Approximate values from a learned model for known or invented materials.

We ran ML-r2SCAN meta-GGA on Ca2MgNi4Si3 [P-4m2] and found that its free-carrier plasma frequency is 4.47 eV. When orthorhombic Ca$_4$NiSn$_3$ [Pmm2] is calculated with ML-r2SCAN meta-GGA, the intraband plasma energy at the r2SCAN level is 2.72 eV. We ran ML-r2SCAN meta-GGA on Ti4Rh7B6 [Pm-3m] and found that its free-carrier plasma frequency is 2.68 eV. We ran ML-r2SCAN+rVV10 on monoclinic Ni$_2$S$_3$Si [C2/m] and found that its free-carrier plasma frequency is 1.86 eV.